Rough figures, taken from calculations and perturbed at random.

Based on approximate r2SCAN, the vacancy formation energy (Evf) for vacancy-mediated tantalum diffusion on the copper sublattice in Cu is estimated at 1.60 eV.
Note that the approximate r2SCAN vacancy formation energy (Evf) for vacancy-mediated silver diffusion on the ruthenium sublattice in Ru is about 2.66 eV.
Evaluating the vacancy formation energy (Evf) for Cr migration by the vacancy mechanism in Mo (Im-3m, bcc, on Mo's site, paired with a vacancy of Mo) with approximate r2SCAN gives 3.01 eV.
The vacancy formation energy (Evf) obtained with approximate r2SCAN for vacancy-mediated aluminum diffusion on the molybdenum sublattice in Mo is about 3.37 eV.
Going by approximate r2SCAN, the vacancy formation energy (Evf) for Mo migration by the vacancy mechanism in W (Im-3m, bcc, on W's site, paired with a vacancy of W) should be about 3.93 eV.
Within approximate r2SCAN, the vacancy formation energy (Evf) for vacancy-mediated indium diffusion on the tungsten sublattice in W comes to about 3.9 eV.
Within the approximate r2SCAN approximation, the vacancy formation energy (Evf) for Cu migration by the vacancy mechanism in Au (Fm-3m, fcc, on Au's site, paired with a vacancy of Au) takes the value 0.63 eV.
The approximate r2SCAN vacancy formation energy (Evf) for vacancy-mediated palladium diffusion on the titanium sublattice in hcp Ti (P63/mmc, hexagonal) is 2.26 eV.
Approximate r2SCAN vacancy formation energy (Evf) for vacancy-mediated zirconium diffusion on the copper sublattice in Cu: about 1.64 eV.
